TlY2Cu3O6 (C2/m); ML-r2SCAN+U; enthalpy of formation: -2.05 eV atom⁻¹
Sr0.5Ba0.5ZrO3/PbGe0.75Ti0.25O3, strained to PbZr0.5Sn0.5O3 (001); an ML model of a dielectric-dependent hybrid + SOC (remark: this method failed a lab check); band offset VBM(Ba0.5Sr0.5ZrO3) − VBM(PbTi0.25Ge0.75O3): -1.24 eV